# Values estimated by a neural network for known or invented materials (not simulated directly)

Formula & Symmetry & Functional & Static permittivity \\
\hline
SrCo$_2$F$_6$ & P4$_2$/mnm, no. 136 & ML-r2SCAN+U and HSE06 & 6.7 \\